Surrogate-model predictions

estimated HSE06 run on bixbyite In2O3 in Ia-3, vacancy of O next to interstitial Mn (remark: shallow levels aren't counted) finished: transition level above valence band (+6/+5) = 0.16 eV
surrogate HSE06 run on ordered Hf0.5Zr0.5O2 in Pc, complex formed by an O vacancy and N at an interstitial site, ordered alloy phase (remark: shallow levels aren't counted) finished: transition level above valence band (-1/-2) = 5.25 eV
estimated HSE06 run on CuAu-I ordered In0.5Ga0.5As in P-4m2, complex formed by an I-on-As substitution and an As vacancy, ordered alloy phase finished: binding energy (positive if they attract) (Fermi level at the valence band's top) = -0.31 eV
estimated HSE06 run on gallium(III) arsenide (GaAs), complex formed by a Li-on-Ga substitution and a Lu-on-Ga substitution finished: binding energy (positive if they attract) (Li_Ga(-1) + Lu_Ga(0) → Li_Ga–Lu_Ga(-1)) = 0.15 eV